ML-r2SCAN+rVV10 gives single-layer WSSe (S side down) on a Ta(110) electrode a unrelaxed work of separation of 1.81 J/m².
ML-r2SCAN predicts that an In1 O6 Sc1 Te1(112̄2) slab (P312) has an ionization energy of 7.00 eV.
an ML model of a learned potential predicts that amorphous Si49In31Sc20 oxide has a density of 3.41 g/cm³.
ML-HSE06 gives Bi1 F7 K1 (Pnma) a predicted band gap of 3.69 eV.
ML-r2SCAN gives Co13 Fe2 Mn6 Ti2 (I4/mmm) a phonon-limited resistivity at 300 K of 22.2 μΩ cm.
ML-r2SCAN+rVV10 predicts that Ag1 H7 O3 Se1 V7 (C2/m) has an electron effective mass of 2.19 electron masses.
ML-HSE06 predicts that the (112) surface of CaSO4 (I41/a) (from the bulk band edges) has an ionization energy of 8.94 eV.
ML-r2SCAN with HSE06 band edges predicts that N on O's site in GaVO4 (Cmcm) (in the growth that favours it most) (remark: further charges may be stable) has a formation energy with Fermi level in mid gap of 3.71 eV.